# Surrogate-model predictions for real and hypothetical materials

[ML-r²SCAN] amorphous La38Al28Si18Ta16 oxide (remark: a learned potential made the glass): formation energy per atom (ΔEf) = -3.34 eV per atom
[ML-r²SCAN] Ni2In3/ZnSe(001) interface: interface energy E_int = 0.76 J/m^2
[ML-r2SCAN+rVV10] Cs3VS4 (Pnma), at 300 kelvin: lattice thermal conductivity κ_pure of isotopically pure material = 0.33 W/(m K)
[ML-r2SCAN+rVV10] Pd8Cu7In3 (100) surface (Cmmm): WF = 4.61 eV